# Machine-learning estimates for materials that may not exist (not first-principles results)

crystal  symmetry  case  method  remark  result
Co<sub>47</sub>Ir<sub>24</sub>B<sub>29</sub> glass  -  -  ML-r2SCAN  a learned potential made the glass  formation energy E<sub>f</sub> -0.03 eV atom⁻¹
MgZnW<sub>2</sub>N<sub>4</sub>  P-3m1, No. 164  neutral vacant nitrogen site, N-rich  ML-r2SCAN  -  defect formation energy 3.11 eV